Estimates, from a fitted model

Columns: ML-estimated elastic constant C44 [GPa]; ML-estimated mean atomic volume [Å³]; ML-estimated enthalpy of formation [eV/atom]; ML-estimated point of fusion [kelvin]
Nb3.9Ge0.1: 22.6, 17.99, -0.06, 2549
nickel dihydride (P4₂/mnm, No. 136): 78, 5.94, 0.00, 903
Ir3O: 98, 12.79, -0.01, 1914
Ce0.0106Zr0.2534Ti0.834Al0.902: 80, 17.32, -0.43, 1745
BaNaF₃: 28.7, 15.58, -3.71, 1278
Rh0.26Ni0.74: 121, 11.74, -0.02, 1678
Nb2.36Al1.64: 101, 16.87, -0.35, 2108
CeNb₂Ge: 42.5, 21.1, -0.51, 1829
Cs₂CuCl₀.₄Br₃.₆: 3.17, 36.7, -1.48, 677
CaS₀.₈O₀.₂: 41.7, 21.2, -2.57, 2410
P213 HBrO3: 11.3, 12.96, -0.25, 367
LaTe₂Cu (I-42d, No. 122): 29.8, 27.3, -1.16, 1523
Al₀.₆Pt₃.₄: 87, 14.78, -0.40, 1729
La₆SO₁₂: 52, 15.86, -3.47, 2251
germanium monoxide (Fm-3m, No. 225): 39.5, 14.33, -1.33, 1030
Co₀.₉₁Pt₁.₀₉: 116, 13.43, -0.10, 1688